Estimates for ideal, clean interfaces

Compound, Method, Work of separation [J/m²]
GeTe(111) [Fm3̄m]/TbAsO₄(100) [I4₁/amd], estimated r2SCAN+rVV10, 0.37
KNbO₃(010) [Amm2]/SrHfO₃(001) [Pnma], estimated r2SCAN+rVV10, 2.9
BaWO₄(001) [I4₁/a]/Cu₂HgGeS₄(001) [I4̄2m], estimated r2SCAN+rVV10, 0.57
P63/mcm Hf5Ge3(10-10) on Pm-3m PrMg(100), estimated r2SCAN+rVV10, 2.48
I4/mcm CoSn2(100) on Fd-3m ZrW2(111), estimated r2SCAN+rVV10, 3.73
P-6m2 TaN(10-11) on Cmcm NbB(010), estimated r2SCAN+rVV10, 4.01
P-3m1 HfTe2(0001) on Fm-3m Rh(110), estimated r2SCAN+rVV10, 1.6
I4/mmm ZrH2(112) on Cmcm LaRh(010), estimated r2SCAN+rVV10, 1.89